Calculated results with some random noise added

Formula	System	Method	Result
zinc-blende AlAs	Ru_int(0), unpaired electrons: 2	approximate r2SCAN	hopping barrier for long-range diffusion (in all three dimensions) 1.76 eV
HfO2	Br interstitial in charge state +1, polar orthorhombic	approximate r2SCAN	migration barrier (along [1 0 0]) 1.04 eV